Estimated by a model fitted to DFT

## ZnTe in F-43m, W on Zn's site next to interstitial Cu
estimated HSE06 results
binding energy evaluated at mid-gap: 0.32 eV

## diamond-cubic Ge in Fd-3m, S_Ge-Zn_Ge complex
ML-HSE06 results
binding energy for E_F pinned at the valence band's top: 1.73 eV

## β-Ga2O3, extra, interstitial manganese atom beside boron on the gallium site
ML-predicted HSE06 results
reaction energy gain for B_Ga(0) + Mn_i(+2) → B_Ga–Mn_i(+2): 0.86 eV

## diamond, Se_C substitutional defect adjacent to Ge substituting for C
estimated HSE06 results
binding energy (Fermi level at mid-gap): -0.95 eV

## wurtzite GaN, S on N's site next to Zr on Ga's site
ML-predicted HSE06 results
binding energy (positive if they attract) (between neutral defects): -0.73 eV

## InGaZnO4 in P2/m, Sr on In's site next to Y on Zn's site, an ordered alloy
ML-HSE06 results
binding energy (positive if they attract) (Fermi level at the conduction band's bottom): 0.33 eV

## polar orthorhombic HfO2, niobium at a hafnium site paired with sulfur at an oxygen site
surrogate HSE06 results
binding energy with pair and constituents neutral: 0.53 eV

## wurtzite AlN, 1NN complex of one Fe atom in place of a host Al atom with the Zn-on-Al substitution
surrogate HSE06 results
charge-conserving binding energy for Fe_Al(0) + Zn_Al(-1) → Fe_Al–Zn_Al(-1): 0.09 eV

## BN in F-43m, single F interstitial with Mg at a site normally held by B as its nearest neighbour
surrogate HSE06 results
charge-neutral pair binding energy: 2.78 eV

## diamond cubic Si in Fd-3m, Sb on Si's site next to interstitial vanadium (V, which isn't a vacancy)
surrogate HSE results
binding energy (energy released on pairing) for Fermi energy at mid-gap: -0.2 eV

## fluorite CaF2, 1NN complex of Cu at an interstitial site with the Ga_F substitutional defect
estimated HSE06 results
energy lowering upon pairing, Ga_F(0) + Cu_i(+1) → Ga_F–Cu_i(+1): 1.17 eV

## 4H-SiC, germanium atom occupying a carbon site paired with substitutional phosphorus on the silicon sublattice
ML-predicted HSE06 results
binding energy when E_F lies at the valence band's top: 0.18 eV

## HfZrO4 in Pc, La_Hf-Cr_i pair, an ordered alloy
surrogate HSE06 results
binding energy associated with La_Hf(-1) + Cr_i(-1) → La_Hf–Cr_i(-2): 0.2 eV

## m-ZrO2, Ca on Zr's site next to interstitial Cl
ML-HSE06 results
binding energy (positive if they attract) (Ca_Zr(-2) + Cl_i(-1) → Ca_Zr–Cl_i(-3)): 0.25 eV

## rutile TiO2 in P42/mnm, C on Ti's site next to interstitial C
ML-HSE06 results
binding energy evaluated at mid-gap: 1.93 eV

## zinc-blende GaAs, Na_Ga-Sc_Ga complex
ML-predicted HSE06 results
E_B (neutral): 0.09 eV

## rutile GeO2, F_O substitution paired with Na on the Ge site
ML-predicted HSE06 results
binding energy (positive if they attract) (between neutral defects): 4.43 eV

## zinc-blende SiGe, vacancy left by a missing Si atom directly beside N substituting for Ge, an ordered alloy
ML-predicted HSE06 results
binding energy at E_F = the valence band's top: 1.16 eV

## β-Si3N4, Al_Si substitutional defect paired with the Mn interstitial at nearest-neighbour distance
ML-estimated HSE06 results
reaction energy gain for Al_Si(-1) + Mn_i(-1) → Al_Si–Mn_i(-2): -0.35 eV

## θ-Al2O3 in C2/m, nearest-neighbor pair of a Se_O substitution and substitutional Hf on the Al sublattice
estimated HSE06 results
binding energy (positive if they attract) (Hf_Al(+1) + Se_O(+2) → Hf_Al–Se_O(+3)): -0.93 eV

## zircon, ZrSiO4, S_O substitutional defect immediately neighbouring Sn at a site normally held by Si
ML-predicted HSE06 results
binding energy of the complex formed via S_O(0) + Sn_Si(-2) → S_O–Sn_Si(-2): 0.8 eV

## zinc-blende InP, Zr on In's site next to interstitial Co
surrogate HSE06 results
binding energy for all-neutral constituents: -0.25 eV

## zinc-blende ZnSe in F-43m, Cl replacing a Se atom next to a K_i interstitial
ML-HSE06 results
binding energy (positive if they attract) (between neutral defects): -0.11 eV

## bulk 2H-WSe2, nearest-neighbour configuration of Fe substituting for W and the Sn_W substitutional defect
ML-estimated HSE06 results
complex binding energy, Fe_W(0) + Sn_W(-2) → Fe_W–Sn_W(-2): -0.07 eV